Estimates, from a fitted model

# ML-estimated Debye characteristic temperature [K]
CdAg2SnTe4 = 156
cubic Pr$_{2}$Ge$_{2}$O$_{7}$ (Fd$\bar{3}$m) = 562
AlH12C3N = 316
TeSiGe = 227
Ca$_{2}$ZnTe$_{0.18}$W$_{0.82}$O$_{6}$ = 436
ZrAs$_{1.5}$Sb$_{0.08}$Se$_{0.39}$ = 348
Fe0.08Ni0.92 = 458
cubic YGeIr$_{2}$ (Fm$\bar{3}$m) = 274
AuMo$_{7}$ = 359
Mn$_{3}$Ca$_{2}$As$_{2}$O$_{2}$ = 299
IrCaGe$_{3}$ = 250
Tb$_{2}$Si$_{3}$As = 384
Au$_{3}$Y = 186
Pt$_{2}$BaSe$_{2}$ = 162
BiFeHf = 235
ZrSbRu = 277